We used a machine-learned model to estimate what the named method would give for every value below; these are not calculations or measurements. Some random noise has been added.

Density functional theory with ML-estimated HSE06 puts the defect-pair binding energy (all species neutral, positive for attraction) for the 1NN complex of the Ta_W substitutional defect with Ta at a site normally held by W in WSe2 (P63/mmc) at 0.9 eV.
In ML-estimated HSE06, the pair binding energy (energy of the isolated neutral defects minus that of the neutral pair) associated with a defect pair in InGaAs2 with Li on the In sublattice next to Li at a site normally held by Ga is about 0.2 eV.
Next is a complex of substitutional Ru on the Ti site and one F atom in place of a host O atom at nearest-neighbour separation in anatase TiO2, where ML-estimated HSE06 puts the neutral binding energy (referenced to the two isolated neutral defects, positive if pairing is favoured) at 2.9 eV.
The ML-estimated HSE06 number for the binding energy (cost of moving the two defects far apart, all species neutral) of Mo substituting for Ga directly beside an empty P lattice site in GaP is 1.0 eV.
ML-estimated HSE06 puts the neutral-pair binding energy (positive when the pair is more stable than its separate neutral parts) for S on the Se sublattice directly beside Mg at a site normally held by Zn in ZnSe (F-43m) at 0.88 eV.
Question: For the 1NN complex of the B_i defect with one Fe atom in an interstitial position in zinc-blende ZnTe, what is the pair binding energy (neutral charge states, negative if unbound) in ML-estimated HSE06? Answer: 3.1 eV.
When bixbyite Sc2O3 with substitutional Cu on the Sc site sitting right next to Re on the Sc sublattice is treated with ML-estimated HSE06, the binding energy (energy released when two neutral defects form a neutral pair) is 2.1 eV.
The ML-estimated HSE06 prediction for the binding energy (drop in energy from two distant neutral defects to one neutral pair) of La2O3 (P-3m1) containing Pt occupying one La site and interstitial O as nearest neighbours is 0.1 eV.
Property: neutral complex binding energy; system: a pair of adjacent defects in monolayer MoTe2 comprising the Cu adatom and the H-on-Mo substitution; ML-estimated HSE06 value: 2.5 eV.
